Approximate values: calculated results with some random noise added.

Within approximate DFT-r2SCAN, the metastable (1+/0) level relative to the valence band maximum for Si on Hf's site next to interstitial F in monoclinic HfO2 (P21/c) (remark: the host may rearrange around Si_Hf–F_i(0); Si_Hf–F_i can rearrange into a lower defect) comes to about -0.43 eV.
Modelling a complex of a Zn substitutional on Sn and a N substitutional on O in rutile SnO2 (P42/mnm) with approximate DFT-HSE06, one finds that the metastable (2+/1+) level relative to the valence band maximum is 2.64 eV.
Within the approximate DFT-HSE06 approximation, the metastable (3+/2+) level relative to the valence band maximum for a complex of a F interstitial and an As substitutional on N in wurtzite GaN (P63mc) (remark: As_N–F_i can rearrange into a lower defect; the host may rearrange around As_N–F_i(+3)) takes the value about 0.42 eV.
The table lists the approximate DFT-r2SCAN metastable (2+/1+) level relative to the valence band maximum for a complex of a F substitutional on O and a C substitutional on O in bixbyite In2O3 (Ia-3) as 1.55 eV.
Our approximate DFT-HSE06 estimate of the metastable (1-/2-) level relative to the valence band maximum for a magnesium divacancy in periclase (MgO) is about 1.36 eV.
Note that the approximate DFT-r2SCAN metastable (1-/2-) level relative to the valence band maximum for F on O's site next to La on Hf's site in monoclinic HfO2 (P21/c) is about 4.5 eV.
The approximate DFT-r2SCAN data give the metastable (1-/2-) level relative to the valence band maximum for C on O's site next to N on O's site in monoclinic HfO2 (P21/c) (remark: a level of C_O–N_O may be missing) as about 2.94 eV.
For a complex of a F substitutional on O and a B substitutional on Si in hafnon (HfSiO4), the approximate DFT-r2SCAN metastable (1-/2-) level relative to the valence band maximum is about 5.07 eV.
Using approximate DFT-r2SCAN, we find that the metastable (5+/4+) level relative to the valence band maximum for a complex of a Sn substitutional on In and a N substitutional on O in monoclinic InGaZnO4 (P2/m, ordered alloy phase) (remark: N_O–Sn_In(+5) may not be converged) is about 0.1 eV.
In approximate DFT-HSE06, the metastable (1+/0) level relative to the valence band maximum associated with a complex of a H interstitial and an As substitutional on Si in 4H-SiC is about 0.86 eV.
The table lists the approximate DFT-HSE06 metastable (0/1-) level relative to the valence band maximum for a complex of a Ta substitutional on Zr and a Ca substitutional on Zr in monoclinic ZrO2 (P21/c) as 0.6 eV.
The approximate DFT-HSE06 data give the metastable (1-/2-) level relative to the valence band maximum for a complex of a C substitutional on O and an As substitutional on Si in alpha-quartz SiO2 (remark: As_Si–C_O can rearrange into a lower defect) as about 7.49 eV.
Property: metastable (0/1-) level relative to the valence band maximum; system: interstitial F next to interstitial O in zinc-blende SiGe (F-43m, an ordered alloy); approximate DFT-r2SCAN value: -0.5 eV.
Estimated metastable (1-/2-) level relative to the valence band maximum for Ca on Zr's site next to Ge on Zr's site in monoclinic ZrO2 (P21/c) (approximate DFT-r2SCAN): 0.3 eV.
Note on a complex of a Sr substitutional on Hf and a C substitutional on O in m-HfO2: metastable (0/1-) level relative to the valence band maximum with approximate DFT-r2SCAN is about 2.57 eV.
Property: metastable (1+/0) level relative to the valence band maximum; system: a complex of a H interstitial and a Mg substitutional on Hf in orthorhombic HfO2 (Pca21) (remark: the host may rearrange around Mg_Hf–H_i(+1)); approximate DFT-HSE06 value: about 0.70 eV.
The table lists the approximate DFT-HSE06 metastable (3+/2+) level relative to the valence band maximum for a complex of a Sn substitutional on Zn and a Sn substitutional on Zn in B4 ZnO as about 1.8 eV.
Approximate DFT-r2SCAN predicts the metastable (1+/0) level relative to the valence band maximum for a complex of a P substitutional on Si and a F substitutional on O in hafnon (HfSiO4) to be 2.8 eV.
